Values estimated by a neural network for possibly hypothetical materials.

With ML-r2SCAN+rVV10, we obtain for SbB in No. 12 an A<sub>U</sub> of 5.
Calculations on CrAgAl2 in Fm-3m with ML-r²SCAN yield an A<sub>U</sub> of 3.
With ML-r2SCAN+rVV10, we obtain for BiIn<sub>2</sub>Se<sub>4</sub> in No. 126 an A<sub>U</sub> of 0.6.
With ML-r2SCAN+rVV10, we obtain for CsYZnTe<sub>3</sub> in No. 63 an A<sub>U</sub> of 1.4.
Calculations on Ta3Ti8Ag4Pt9 in P6mm with ML-r²SCAN yield an A<sub>U</sub> of 0.23.
With ML-r²SCAN, we obtain for Ti4Ga3Fe5Ge12 in R3m an A<sub>U</sub> of 0.14.
Calculations on Sm<sub>2</sub>Cu<sub>4</sub>InGe<sub>3</sub> in No. 115 with ML-r²SCAN yield an A<sub>U</sub> of 0.23.
Calculations on SrMgSnO4 in Pmc21 with ML-r²SCAN yield an A<sub>U</sub> of 0.4.
With ML-r²SCAN, we obtain for Na<sub>4</sub>Ga<sub>3</sub>Ge<sub>3</sub>O<sub>12</sub>Br in No. 218 an A<sub>U</sub> of 0.4.
Calculations on H<sub>6</sub>CN<sub>5</sub> in No. 12 with ML-r²SCAN yield an A<sub>U</sub> of 4.
Calculations on La2YScBi4 in P2/m with ML-r2SCAN+rVV10 yield an A<sub>U</sub> of 1.6.
With ML-r²SCAN, we obtain for SmSc3O6 in P63, hexagonal an A<sub>U</sub> of 0.15.